# Approximate values from a learned model for known or invented materials

| formula | symmetry | system | functional | remark | result |
|---|---|---|---|---|---|
| barium aluminate (BaAl2O4) | P6_3 | Pm atom occupying a Ba lattice site, growth conditions most conducive to defect formation | ML-r2SCAN with HSE06 band edges | further charges may be stable | midgap formation energy -0.66 eV |
| BaLa2O4 | Fd-3m | N atom occupying an O lattice site, growth conditions most conducive to defect formation | ML-r2SCAN with HSE06 band edges | further charges may be stable | midgap formation energy 1.64 eV |
| ferroelectric orthorhombic zirconium dioxide | - | Sc atom occupying a Zr lattice site | an ML model of the study of a defect (r2SCAN, against HSE06's band edges) | further charges may be stable | E_f(defect) at EF = (EV + EC)/2 for the most favorable chemical potentials -0.20 eV |
| Ga2GeTe | I-42d | Mg atom occupying a Ga lattice site, growth conditions most conducive to defect formation | ML-r2SCAN+rVV10 with HSE06 band edges | further charges may be stable | midgap formation energy 1.19 eV |
| O6SeSr3 | Cc | C atom occupying an O lattice site, growth conditions most conducive to defect formation | ML-r2SCAN with HSE06 band edges | further charges may be stable | midgap formation energy 6.77 eV |
| As3GaIn2 | Cc | Mg atom occupying an In lattice site, growth conditions most conducive to defect formation | ML-r2SCAN with HSE06 band edges | further charges may be stable | midgap formation energy 0.48 eV |
| MgNa2P22Zn15 | Pna2_1 | Li atom occupying a Mg lattice site, growth conditions most conducive to defect formation | ML-r2SCAN with HSE06 band edges | further charges may be stable | midgap formation energy -0.01 eV |
| Al8SbAs7 | F-43m | Tb on Al's site, in the growth that favours it most | ML-r2SCAN with HSE06 band edges | further charges may be stable | midgap formation energy 1.96 eV |
| MoO3 | P21/m | Mo vacancy, in the growth that favours it most | ML-r2SCAN with HSE06 band edges | further charges may be stable | midgap formation energy 6.55 eV |
| InAl2Sb3 | Cc | Pd on Al's site, in the growth that favours it most | ML-r2SCAN+rVV10 with HSE06 band edges | further charges may be stable | midgap formation energy 2.18 eV |
| iron(II) telluride (FeTe) | R3m | Mn atom occupying a Fe lattice site, growth conditions most conducive to defect formation | ML-r2SCAN+rVV10 with HSE06 band edges | further charges may be stable | midgap formation energy 0.34 eV |
| BaHf2O5 | Fddd | Sc atom occupying a Hf lattice site, growth conditions most conducive to defect formation | ML-r2SCAN with HSE06 band edges | further charges may be stable | midgap formation energy -0.01 eV |
| orthorhombic AsCu3S4 | - | C atom occupying a S lattice site, growth conditions most conducive to defect formation | ML-r2SCAN with HSE06 band edges | further charges may be stable | midgap formation energy 3.95 eV |
| BaF2 | Fm-3m | La on Ba's site, in the growth that favours it most | ML-r2SCAN with HSE06 band edges | further charges may be stable | midgap formation energy -2.67 eV |
| RaGa(BO3)F2 | P63/m | Ga vacancy, in the growth that favours it most | ML-r2SCAN with HSE06 band edges | further charges may be stable | midgap formation energy 3.54 eV |
| GeO8PtTiZr | Cm | interstitial S atom | an ML model of the study of a defect (r2SCAN, against HSE06's band edges) | further charges may be stable | E_f(defect) at EF = (EV + EC)/2 for the most favorable chemical potentials 4.10 eV |